# Estimates from a network trained on simulations

## SrGaAlGeN4 in Fdd2, orthorhombic
ML-DD-r2SCANH with spin-orbit coupling results
smallest vertical gap relative to the band gap E_g, both from DD-r2SCANH: 0.003 eV

## TaVO5 in Pnma
ML-DD-r2SCANH with spin-orbit coupling results
smallest vertical gap relative to the band gap E_g, both from DD-r2SCANH: 0.007 eV